* NiAs on 6H-SiC(0001): ML-r²SCAN with HSE06 band edges (remark: this method failed a lab check) electron barrier 0.92 eV
* LaTaO4 in P2/c, O migration by the vacancy mechanism, charge: -2, path: the easiest: ML-HSE06 on a learned potential's paths migration barrier 0.83 eV
* a-Hf0.42Ti0.31Zr0.27O2: ML-r²SCAN+rVV10 (remark: a learned potential made the glass) density 6.78 g/cm³
* amorphous Ga$_{2}$O$_{3}$–HfO$_{2}$–ZnO (39.9 mol% Ga$_{2}$O$_{3}$, 36.4 mol% HfO$_{2}$, 23.8 mol% ZnO): ML-r²SCAN+rVV10 (remark: a learned potential made the glass) formation energy -2.45 eV/atom
* TiSe2–1L Bi2Se3 interface: ML-r²SCAN+rVV10 unrelaxed work of separation 0.25 J/m²
* ScHfO2(102) surface in P4/mmm, No. 123: ML-r²SCAN work function 2.91 eV
* Ti host with S solute at T = 800 K: ML-r²SCAN free energy of segregation to grain boundaries -0.48 eV
* Pt host with F solute at T = 450 K: ML-r²SCAN free energy of segregation to grain boundaries -0.68 eV
* TbNi2B2C(001) surface in I4/mmm, No. 139: ML-r²SCAN adsorption energy of F by r2SCAN -2.44 eV
* Ba2In2O5 in C2/c, No. 15: ML-r²SCAN mean electron effective mass 0.32 m_e
* interface of Ge0.03125Si0.96875 with ZnS, (110) orientation, at the in-plane lattice constant of Ge: ML-HSE06 + spin-orbit coupling (remark: this method failed a lab check) electron barrier from the first layer into the second 0.21 eV
* TaSiAs in P4/nmm, (001) surface: ML-r²SCAN work function 5.21 eV
* Ba2Bi2O5 in Pnma, No. 62, single Bi ↔ Ba site swap, charge: 0: ML-r²SCAN energy to exchange two nearby atoms 1.61 eV
* Dy4BeN2 in Cmcm, (012) surface: ML-r²SCAN work function 2.98 eV
* KMgSiO3(OH) in P21: ML-r²SCANh static dielectric constant 6.03
* PbReO4I in Pmn21, Cu on I's site: ML-r²SCAN with HSE06 band edges (remark: further charges may be stable) transition level above valence band (0/-1) 2.18 eV